Neural-network predictions (not simulated directly):

* Sc3InAl(001) [Cmcm]: ML-RPBE DFT-RPBE OH adsorption energy -2.3 eV
* Nb4Rh [Fmmm], (001) surface: ML-BEEF-vdW, on RPBE's structures E_ads(O) from BEEF-vdW -2.2 eV
* Fe5Co6Ga [Immm], (150) surface: ML-RPBE DFT-RPBE OH adsorption energy -0.5 eV
* CsRu3O6(001) [Cmcm]: an ML model of the study of adsorption in HSE06 (starting from r2SCAN's structures) E_ads(O) from HSE06 3.3 eV
* La3DyAl2B13(110) [P4/mmm]: ML-RPBE E_ad of H using RPBE -0.9 eV
* LiRhAl3(100) [Cmcm]: ML-RPBE E_ad of O using RPBE -1.9 eV
* Tm4Zn5Ge6(010) [Cmc21]: ML-RPBE E_ad of H using RPBE -0.2 eV
* CeSrO3(01-12) [R-3]: ML-RPBE E_ad of H using RPBE -0.3 eV
* HfAg2B2(112) [I4/mmm]: an ML model of the study of adsorption in HSE06 (starting from r2SCAN's structures) E_ads(H) from HSE06 -0.7 eV
* CoNi3Si4(012) [P21/m]: an ML model of the study of adsorption in HSE06 (starting from r2SCAN's structures) E_ads(S) from HSE06 -1.4 eV
* Ta3GaPt(130) [Cmcm]: ML-r2SCAN OH adsorption energy (r2SCAN) -1.9 eV
* Au2Si3Bi [P1], (1-11) surface: ML-RPBE E_ad of H using RPBE -0.4 eV
* Ge(STaH)2(100) [P-1]: an ML model of the study of adsorption in HSE06 (starting from r2SCAN's structures) ΔE_ads(CO) at the HSE06 level -0.5 eV
* FeIn2O4(100) [Fd-3m]: ML-RPBE DFT-RPBE OH adsorption energy -0.2 eV
* SrAl2O4(101) [C222]: an ML model of the study of adsorption in HSE06 (starting from r2SCAN's structures) E_ads(H) from HSE06 0.2 eV
* WIr4Bi(301) [I4/mmm]: ML-RPBE E_ad of O using RPBE 0.4 eV
* MgZnTe2 [Pna21], (110) surface: ML-RPBE E_ad of C using RPBE 4.6 eV
* EuPtGe(100) [P213]: ML-BEEF-vdW, on RPBE's structures E_ads(O) from BEEF-vdW -1.1 eV
* WSn3 [P42/mnm], (111) surface: ML-RPBE E_ad of N using RPBE -0.5 eV
* Pt2Si3 [R-3m], (10-11) surface: ML-RPBE E_ad of N using RPBE 0.2 eV
* ZrIn3N4(100) [Pm-3m]: an ML model of the study of adsorption in HSE06+D4 (starting from r2SCAN's structures) HSE06-D4 E_ad of N 1.3 eV
* Y3Ni2Si4 [C2/m], (10-1) surface: ML-RPBE E_ad of H using RPBE -0.5 eV
* OsCr2 [Cmcm], (010) surface: an ML model of the study of adsorption in HSE06 (starting from r2SCAN's structures) ΔE_ads(CO) at the HSE06 level -2.2 eV
* Hf2TcMo4Ir [Pmma], (211) surface: ML-RPBE E_ad of O using RPBE -2.1 eV
* NiRhSn2 [Pnma], (100) surface: ML-r2SCAN NH3 adsorption energy (r2SCAN) -0.8 eV
* ErSi2(130) [Cmcm]: an ML model of the study of adsorption in HSE06 (starting from r2SCAN's structures) E_ads(H) from HSE06 -0.4 eV
* Bi7TaSi8O28 [P1], (101) surface: an ML model of the study of adsorption in HSE06+D4 (starting from r2SCAN's structures) HSE06-D4 E_ad of H -0.6 eV
* CaLaAlO4(101) [I4mm]: ML-r2SCAN r²SCAN ΔE_ads(H) 0.4 eV
* BaNb2CuPt [P2/m], (102) surface: an ML model of the study of adsorption in HSE06+D4 (starting from r2SCAN's structures) CO adsorption energy (HSE06+D4) -2.7 eV
* MnZrN2 [R-3m], (10-14) surface: an ML model of the study of adsorption in HSE06 (starting from r2SCAN+rVV10's structures) E_ads(S) from HSE06 -0.7 eV
* V4PdInN2 [P2/m], (001) surface: ML-r2SCAN r²SCAN ΔE_ads(H) -0.1 eV
* Hf2Mn3Ga4Ge3C4(001) [I-4m2]: an ML model of the study of adsorption in HSE06+D4 (starting from r2SCAN's structures) HSE06-D4 E_ad of O 0.3 eV